Surrogate-model predictions

Compound & Symmetry & System & Functional & Result \\
\hline
sapphire (Al2O3) & - & one In atom in place of a host Al atom in the first coordination shell of Si on the Al sublattice & ML-HSE06 & binding energy, neutral complex from neutral partners 0.51 eV \\
Hf0.5Zr0.5O2 in hafnia's polar orthorhombic form, with Hf and Zr in alternate (001) planes & - & 1NN complex of substitutional C on the O site with the Zn-on-Hf substitution & ML-estimated HSE06 & binding energy (positive if they attract) (C_O(+6) + Zn_Hf(-2) → C_O–Zn_Hf(+4)) 3.99 eV \\
rutile GeO2 & - & nearest-neighbour pair of the Mg-on-Ge substitution and Sb on the Ge sublattice & surrogate HSE06 & binding energy (positive if they attract) (Mg_Ge(-1) + Sb_Ge(+1) → Mg_Ge–Sb_Ge(0)) 0.63 eV \\
monoclinic HfO2 & - & interstitial N paired with an extra Li atom between lattice sites at nearest-neighbour distance & ML-predicted HSE06 & binding energy evaluated at the conduction band's bottom 0.75 eV \\
CuAu-I ordered InGaAs2 & P-4m2 & single Cl interstitial paired with one Al atom in place of a host Ga atom at nearest-neighbour distance, an ordered alloy & estimated HSE06 & energy released by the reaction Al_Ga(0) + Cl_i(+1) → Al_Ga–Cl_i(+1) 0.28 eV \\
bulk 2H-MoS2 & - & Re_Mo-Si_S pair & ML-predicted HSE06 & binding energy (positive if they attract) (Re_Mo(0) + Si_S(-1) → Re_Mo–Si_S(-1)) 1.03 eV \\
bixbyite Sc2O3 & - & complex of zinc in place of one scandium atom and a sodium interstitial & estimated HSE06 & reaction energy gain for Zn_Sc(+1) + Na_i(+1) → Zn_Sc–Na_i(+2) 0.26 eV \\
HfSiO4 & I41/amd & nearest-neighbour configuration of As occupying one O site and the Ba_Hf substitutional defect & ML-estimated HSE06 & fixed-charge binding energy for As_O(+1) + Ba_Hf(-2) → As_O–Ba_Hf(-1) 1.57 eV \\
4H-SiC & P63mc & Al in place of one Si atom beside substitutional Al on the C sublattice & ML-HSE06 & binding energy with the Fermi level at the conduction band's bottom -0.89 eV \\
zincite (ZnO) & - & I_O-F_i complex & ML-predicted HSE06 & binding energy (positive if they attract) (I_O(+1) + F_i(+1) → I_O–F_i(+2)) 0.98 eV \\
InGaZnO4 & P2/m & N on O's site next to Na on In's site, an ordered alloy & ML-predicted HSE06 & pair binding energy at total charge +4 3.1 eV \\
monoclinic ZrO2 & P21/c & first-neighbour pair formed by Ag at a site normally held by Zr and one N atom in place of a host O atom & ML-predicted HSE06 & binding energy associated with Ag_Zr(-3) + N_O(-1) → Ag_Zr–N_O(-4) -0.62 eV \\
C & Fd-3m & vanadium (V, which isn't a vacancy) on C's site next to interstitial Cr & surrogate HSE06 & binding energy for vanadium_C^+ + Cr_i^2+ -> (vanadium_C–Cr_i)^3+ (isolated defects minus complex) -0.29 eV \\
zinc-blende InP & F-43m & C on In's site next to P on In's site & estimated HSE06 & complex binding energy with E_F at mid-gap 0.23 eV \\
β-Ga2O3 & C2/m & 1NN complex of Cr at an interstitial site with a single Zr atom replacing Ga & ML-HSE06 & complex binding energy with E_F at the host's own trapped hole's level -1.17 eV \\
cubic ZnS & - & missing S atom beside Si in place of one Zn atom & ML-HSE06 & binding energy (positive if they attract) (Fermi level at mid-gap) 0.28 eV \\
wurtzite GaN & - & C_i interstitial beside a phosphorus atom occupying a nitrogen site & ML-estimated HSE06 & pair binding energy for a Fermi level at the valence band's top 1.08 eV \\
B1 MgO & - & As_O-Fe_i pair & ML-estimated HSE06 & binding energy (attraction positive) for As_O(0) + Fe_i(+2) → As_O–Fe_i(+2) 1.32 eV \\
zinc-blende GaAs & - & V_As-Cr_i pair & ML-HSE06 & pair binding energy at total charge -1 1.64 eV \\
β-Si3N4 & - & nearest-neighbour configuration of one Ge atom in place of a host Si atom and an extra K atom between lattice sites & ML-predicted HSE06 & energy released by the reaction Ge_Si(0) + K_i(+1) → Ge_Si–K_i(+1) 0.11 eV \\
hexagonal La2O3 & P-3m1 & Sc on La's site next to interstitial vanadium (V, which isn't a vacancy) & ML-predicted HSE06 & complex binding energy for Sc$_{La}^{0}$ + vanadium$_{i}^{-1}$ -> (Sc$_{La}$–vanadium$_{i}$)$^{-1}$ (positive = bound) 0.64 eV \\
α-quartz SiO2 & - & nearest-neighbour configuration of interstitial Li and the As-on-Si substitution & estimated HSE06 & neutral binding energy 4.89 eV \\
cubic BAs & F-43m & interstitial F atom next to substitutional Be on the B site & ML-HSE06 & association energy for Be_B(-1) + F_i(-1) → Be_B–F_i(-2) -0.26 eV \\
cuprite (Cu2O) & - & Mn interstitial next to Fe substituting for Cu & ML-predicted HSE06 & binding energy for Fe_Cu(0) + Mn_i(0) → Fe_Cu–Mn_i(0) 0.78 eV \\
bixbyite In2O3 & - & nearest-neighbor pair of a Cr_i interstitial and a cobalt atom at an interstitial site & ML-HSE06 & neutral binding energy 0.43 eV \\
diamond cubic Si & - & one Fe atom in an interstitial position adjacent to substitutional Pt on the Si site & ML-HSE06 & binding energy of the -1 complex 0.91 eV \\